Estimated by a model fitted to DFT

MAX-phase Ti₂GaN (0001) covered by orthorhombic Mo₂C (101) was studied in ML-r2SCAN+rVV10, where its interfacial work of separation equals 4.88 J m⁻². β-KBiS₂ (101̄4) covered by rock-salt HoS (100) was studied in ML-r2SCAN+rVV10 (remark: this method failed a lab check: work of separation), where its interfacial work of separation equals 0.84 J m⁻².